Machine-learning estimates, not calculations

Q: What does ML-DFT-HSE06 give for a Sc–Be defect pair (ScSi–BeC) in 4H-SiC?
A: The binding energy (Be_C⁻¹ + Sc_Si⁻¹ ⇌ (Be_C-Sc_Si)⁻², energy cost of separating the pair) is -0.08 eV.

Task: estimate the ML-estimated DFT-HSE06 result for a Mn–Cl defect pair (Mnᵢ–Cl_O) in bixbyite In₂O₃.
Answer: binding energy (n-type limit, E_F = E_c, energy cost of separating the pair) -0.05 eV

Task: estimate the ML-DFT-HSE06 result for C hopping between interstitial positions in α-quartz GeO₂ (P3₁21) (neutral charge state).
Answer: migration barrier 2.21 eV

Q: What does surrogate DFT-HSE06 give for Ga on La's site next to Zr on La's site in hexagonal La2O3 (P-3m1) (remark: shallow levels aren't counted)?
A: The transition level ε(+2/+1) measured from the VBM is 0.35 eV.

Task: estimate the ML-predicted DFT-HSE06 result for a Te–Mg defect pair (TeO–MgHf) in monoclinic HfO₂ (P2₁/c).
Answer: binding energy (Mg_Hf⁰ + Te_O⁺⁴ ⇌ (Mg_Hf-Te_O)⁺⁴, energy cost of separating the pair) 4.47 eV

Task: estimate the surrogate DFT-HSE06 result for a N–Ti defect pair (Nᵢ–Ti_Cu) in cubic Cu₂O (Pn3̄m).
Answer: binding energy (Ti_Cu⁺¹ + Nᵢ⁰ ⇌ (Ti_Cu-Nᵢ)⁺¹, energy cost of separating the pair) 0.66 eV

Task: estimate the surrogate DFT-r2SCAN result for Ru hopping between interstitial positions in θ-Al₂O₃ (C2/m) (2+ charge state).
Answer: migration barrier 1.24 eV

Q: What does ML-estimated DFT-HSE06 give for a Sn–La defect pair (SnGa–LaGa) in monoclinic Ga₂O₃ (remark: shallow levels aren't counted)?
A: The transition level ε(+2/+1) measured from the VBM is 0.32 eV.